ML estimates for known or invented materials (not first-principles results):

* BeHfP2 (R-3m, no. 166): ML-r2SCAN+rVV10 bulk modulus 109 GPa
* PbSnO3/PbTiO3 heterojunction (substrate: SrTiO3(001)): an ML model of a dielectric-dependent hybrid + spin-orbit coupling (remark: this method failed a lab check) valence band offset (PbSnO3 relative to PbTiO3) -0.54 eV
* ordered CaGe0.25Si0.75N2(0 0 1) (P-4, no. 81): ML-r2SCAN ionization energy 3.87 eV
* LaScSe2 (R3m, no. 160): ML-HSE06 predicted Eg 0.00 eV
* Ag2CaGa(1 0 0) (Pnma, no. 62): ML-r2SCAN surface energy γ 0.91 J/m²
* GeH6Na2(2 1 1) (Fm-3m, no. 225): ML-r2SCAN ionization energy 4.94 eV
* AuNi2W (P-1, no. 2): ML-r2SCAN plasma frequency ωp 4.38 eV
* F5Hg2W (Cmcm, no. 63): ML-r2SCAN0 (remark: without LO-TO splitting) ω_max(Γ) 601 cm⁻¹
* In6Mg4Se8Sn3Zn6 (R3m, no. 160): ML-r2SCAN enthalpy of formation -0.63 eV atom⁻¹
* BiLiTe2 (R-3m, no. 166): ML-r2SCAN high-frequency dielectric constant ε∞ (r2SCAN) 15.0
* Sc2MnCo5B2 (P4/mbm): ML-r2SCAN plasma frequency ωp 2.45 eV
* F20O5Te4W (P-1, no. 2): ML-r2SCAN+rVV10 bulk modulus 16.8 GPa
* Cd0.75Mg0.25S/AlAs0.625P0.375 on In0.375Ga0.625As(001): ML-HSE06 + spin-orbit coupling (remark: this method failed a lab check) conduction band offset (AlAs0.625P0.375 relative to Cd0.75Mg0.25S) 0.35 eV
* BaCdMg2Se4 (Cmcm, no. 63): ML-r2SCAN+rVV10 hole effective mass 0.91 m₀
* P21/c La2SiO5(010) on I-42d ZnGeAs2(110): ML-r2SCAN+rVV10 with HSE06 band edges valence band offset (La2SiO5 relative to ZnGeAs2) -3.23 eV
* Co6Pt (C2/m, no. 12): ML-r2SCAN enthalpy of formation -0.03 eV atom⁻¹
* Li8As2Se (Immm), As vacancy, in the growth that favours it most: ML-r2SCAN with HSE06 band edges (remark: further charges may be stable) formation energy for EF in the middle of the band gap 0.72 eV
* Si3N4(11-20) (P6_3/m) covered by RbO(001) (Immm): ML-r2SCAN+rVV10 (remark: this method failed a lab check) ideal work of separation 0.84 J/m²
* P63mc CdSe(10-10) on Fm-3m CaTe(100): ML-r2SCAN+rVV10 (remark: this method failed a lab check) ideal work of separation 0.47 J/m²
* a-Ge11Te36S53: ML-r2SCAN+rVV10 (remark: a learned potential made the glass) formation energy E_f -0.02 eV atom⁻¹
* Pd2Si(10-10) (P-62m) covered by SmSF(001) (P4/nmm), coincidence cell 2: ML-r2SCAN+rVV10 (remark: this method failed a lab check) ideal work of separation 1.30 J/m²
* amorphous As26S63Se11: ML-HSE06 (remark: a learned potential made the glass) predicted band gap (tail states excluded) 2.65 eV
* AlSb/In0.6875Al0.3125P0.5Sb0.5 on InAs(001): ML-HSE06 + spin-orbit coupling (remark: this method failed a lab check) valence band offset (AlSb relative to In0.6875Al0.3125P0.5Sb0.5) 0.13 eV
* Al3EuNi2 (P4mm, no. 99): ML-r2SCAN predicted Eg 0.00 eV
* CdCl4Ga (P-1, no. 2): ML-r2SCAN+rVV10 predicted Eg 3.19 eV
* amorphous Fe36P27Mg16Co21: ML-r2SCAN (remark: a learned potential made the glass) mass per unit volume 5.80 g/cm3
* O3W4Zr9 (P6_3/mmc, no. 194), neutral Zr vacancy, Zr-rich regime: ML-r2SCAN defect formation energy 2.76 eV
* AlAs1−xSbx (x = 0.75)/In0.375Al0.5Ga0.125As heterojunction (substrate: In0.046Al0.954Sb(110)): ML-HSE06 + spin-orbit coupling (remark: this method failed a lab check) conduction band offset (In0.375Al0.5Ga0.125As relative to AlAs0.25Sb0.75) -0.98 eV
* WSe2 (P63/mmc), Cl on Se's site: an ML model of the study of a defect (r2SCAN+rVV10, against HSE06's band edges) (remark: further charges may be stable) defect formation energy at mid-gap under the most favorable growth conditions 1.24 eV
* KNbO3/BaxPb1−xTiO3 (x = 0.5) heterojunction (substrate: SrSnO3(001)): an ML model of a dielectric-dependent hybrid + spin-orbit coupling (remark: this method failed a lab check) valence band offset (KNbO3 relative to Ba0.5Pb0.5TiO3) -0.55 eV
* IK3O5 (Cmcm, no. 63): ML-r2SCANh high-frequency dielectric constant ε∞ 2.56
* CdS(100) (F-43m) deposited on In2Se3(10-10) (P6_1), coincidence cell 2: ML-r2SCAN+rVV10 with HSE06 band edges valence band offset (CdS relative to In2Se3) -0.42 eV